{"compound": "cubic Ir(110) contact on tetragonal AgInS2(103), lattice match 3", "method": "ML-r2SCAN+rVV10 with HSE06 band edges", "remark": "this method failed a lab check", "electron barrier [eV]": 0.4}
{"compound": "Sr3Zn2O5", "space_group": "Immm", "method": "ML-r2SCAN+U", "remark": "without LO-TO splitting", "highest zone-center phonon [cm⁻¹]": 563}
{"compound": "LaPt2Zn9", "space_group": "No. 2", "method": "ML-r2SCAN, from the Fermi surface", "mean plasma frequency [eV]": 3.7}
{"compound": "BaTe2S", "space_group": "P-421m", "method": "ML-r2SCAN+rVV10", "mean lattice thermal conductivity with one isotope of each element at 300 K by the Boltzmann equation in r2SCAN [W/(m K)]": 0.9}
{"compound": "Cs3InSbAs", "space_group": "No. 71", "method": "ML-r2SCAN+rVV10", "shear modulus [GPa]": 6}
{"compound": "junction between Si0.0625Ge0.9375 and Al0.5625Ga0.4375As on GaAs(001)", "method": "ML-HSE06+SOC", "remark": "this method failed a lab check", "hole barrier from the first layer into the second [eV]": 0.9}
{"compound": "rocksaline MgWN2 (10-10)", "system": "from the bulk band edges", "method": "ML-r2SCAN", "ionization energy [eV]": 3.2}
{"compound": "Cs6OTe2", "space_group": "No. 225", "method": "ML-r2SCAN+rVV10", "electron effective mass [electron masses]": 0.3}
{"compound": "Sr6Cd3Bi2AsP3", "space_group": "Cm", "method": "ML-r2SCAN and r2SCAN+rVV10", "static dielectric constant": 18}
{"compound": "fcc Pt(111) on Mg2TiO4(111) (Fd-3m)", "method": "ML-r2SCAN+rVV10", "remark": "this method failed a lab check", "work of separation [J/m²]": 1.7}
{"compound": "Ru in contact with GaAs(110)", "method": "ML-r2SCAN", "interface energy [J/m²]": 1.4}
{"compound": "AlYON glass (25.5 at.% Al, 18.4 at.% Y, 36.4 at.% O and 19.6 at.% N)", "method": "ML-r2SCAN", "remark": "a learned potential made the glass", "static dielectric constant": 14}